| Compound | Symmetry | Case | Method | Ionization potential [eV] |
|---|---|---|---|---|
| FeAl2O4 | P-1 | (010) surface, from the bulk band edges | ML-HSE06 | 5.32 |
| wolframite-type gallium niobate | - | (010) surface plane, from the bulk band edges | ML-r²SCAN | 7.55 |